ML-r2SCAN meta-GGA gives Sc2CuAl9 (space group P4/mmm) a minimum plasma energy ħω_p of 3.8 eV.
ML-r2SCAN meta-GGA gives La2Ni2Rh3B4 (space group R-3m) a stiffness coefficient c13 of 108 GPa.
ML-r2SCAN meta-GGA gives CaAg2O3 (space group Pmmn) an Im(ε) at 633 nm of 3.
ML-r2SCAN meta-GGA predicts that Ra2Ta2O7 (space group Cmc21) has a vibrational free energy at 100 K of 55 meV per atom.
ML-r2SCAN meta-GGA gives FeB (space group Pnma) a largest frequency gap in the phonon band structure of 144 cm-1.
ML-r2SCAN meta-GGA predicts that Ba2Ga3Al (space group Cm) has a smallest eigenvalue of the unscreened plasma frequency tensor of 1.8 eV.
ML-r2SCAN+rVV10 shifted to the HSE06 gap gives Rb2LiAgSe2 (space group Ibam) a birefringence Δn at 589 nm of 0.06.
ML-r2SCAN+rVV10 predicts that Sr3Al2Sb2 (space group Immm) has a solar energy absorption of an opaque layer of 63 %.
ML-r2SCAN meta-GGA gives NaSr3Be3(BO3)3Cl4 (space group R3m) (at 300 K) a κ_lat of 1.3 W/m-K.
ML-HSE06 hybrid DFT predicts that V7Ga8PO32 (space group Pc) has an optical polarizability of 35 Å³ per formula unit.
ML-r2SCAN meta-GGA predicts that Y2RuAuGa4 (space group Amm2) has a reflectance at a wavelength of 650 nm of 53 %.
ML-HSE06 hybrid DFT gives Mg2InCr3S8 (space group R-3m) a birefringence δ of 0.10.
ML-r2SCAN meta-GGA gives ordered Zn2Sn0.5Ge0.5 (space group Pmmn) a smallest eigenvalue of the unscreened plasma frequency tensor of 5.6 eV.
ML-r2SCAN meta-GGA gives Ba5Ru3O12 (space group Pnma) a polaron binding energy Ep (holes) of 222 meV.
ML-r2SCAN meta-GGA predicts that Ca3Al2Ge3 (space group Cmcm) has a magnetization M of 0.00 μ_B/atom.
ML-r2SCAN with spin–orbit coupling predicts that Ba2BiVS6 (space group C2/m) has a conduction-band spin splitting of 0 meV.